At the ML-r²SCAN level, orthorhombic MnMo₂La₂ (Immm) shows a binding energy per atom relative to free atoms (SOC included) of 4.3 eV per atom.
At the ML-r2SCAN+rVV10 level, rhombohedral CsKGa₂Cl₈ (R3̄) shows a binding energy per atom relative to free atoms (SOC included) of 3.3 eV per atom.
According to ML-r²SCAN, Al4RhTi (Immm) has a binding energy per atom relative to free atoms (SOC included) of 4.6 eV per atom.
At the ML-r²SCAN level, orthorhombic CsAs₂Cl₇ (Pnma) shows a binding energy per atom relative to free atoms (SOC included) of 2.7 eV per atom.
According to ML-r2SCAN+rVV10, trigonal Ag₁₈Bi₅WSe₁₈ (P3) has a binding energy per atom relative to free atoms (SOC included) of 3.1 eV per atom.
According to ML-r2SCAN+rVV10, trigonal GaFeTeS (P3m1) has a binding energy per atom relative to free atoms (SOC included) of 3.6 eV per atom.
At the ML-r²SCAN level, tetragonal La₂TiIr₄Ga₃ (P4̄m2) shows a binding energy per atom relative to free atoms (SOC included) of 5.5 eV per atom.
At the ML-r²SCAN level, hexagonal Hf₄GaC₂Sb (P6̄m2) shows a binding energy per atom relative to free atoms (SOC included) of 6.4 eV per atom.
At the ML-r²SCAN level, trigonal Mg₃Ge₂Zn₄ (P3̄m1) shows a binding energy per atom relative to free atoms (SOC included) of 2.1 eV per atom.
At the ML-r²SCAN level, tetragonal Sr₂MnIr₃P₄ (P4̄m2) shows a binding energy per atom relative to free atoms (SOC included) of 4.8 eV per atom.
At the ML-r²SCAN level, orthorhombic Y₆CoNi (Pmc2₁) shows a binding energy per atom relative to free atoms (SOC included) of 4.4 eV per atom.
At the ML-r²SCAN level, tetragonal PdOsCu₆ (P4/mmm) shows a binding energy per atom relative to free atoms (SOC included) of 4.3 eV per atom.
According to ML-r²SCAN, rhombohedral Ta₂F₂BiSb (R3m) has a binding energy per atom relative to free atoms (SOC included) of 4.8 eV per atom.
At the ML-r2SCAN+rVV10 level, tetragonal LiGaGe₂N₄ (I4̄2m) shows a binding energy per atom relative to free atoms (SOC included) of 4.5 eV per atom.
According to ML-r²SCAN, orthorhombic MnPtSi (Pnma) has a binding energy per atom relative to free atoms (SOC included) of 5.0 eV per atom.
According to ML-r²SCAN, Mg6CoZn (P4/mmm) has a binding energy per atom relative to free atoms (SOC included) of 2.0 eV per atom.
According to ML-r²SCAN, monoclinic Bi₂Sn₄O₁₁ (C2/c) has a binding energy per atom relative to free atoms (SOC included) of 4.4 eV per atom.
At the ML-r²SCAN level, orthorhombic Th₄ZnN₂ (Cmcm) shows a binding energy per atom relative to free atoms (SOC included) of 5.7 eV per atom.
At the ML-r²SCAN level, MgPd4Sn2 (R-3m) shows a binding energy per atom relative to free atoms (SOC included) of 4.0 eV per atom.
At the ML-r2SCAN+rVV10 level, monoclinic KHgIBr₂ (P2₁/m) shows a binding energy per atom relative to free atoms (SOC included) of 2.1 eV per atom.
According to ML-r2SCAN+rVV10, Cs2PbSn (Ibca) has a binding energy per atom relative to free atoms (SOC included) of 2.2 eV per atom.
At the ML-r2SCAN+rVV10 level, monoclinic Eu₁₁Cu₆As₁₂ (C2/m) shows a binding energy per atom relative to free atoms (SOC included) of 4.1 eV per atom.
At the ML-r²SCAN level, monoclinic Pd₂Au₄Al₃ (C2/c) shows a binding energy per atom relative to free atoms (SOC included) of 4.2 eV per atom.
According to ML-r2SCAN+rVV10, tetragonal RhTi₂Te₆ (P4̄2m) has a binding energy per atom relative to free atoms (SOC included) of 3.8 eV per atom.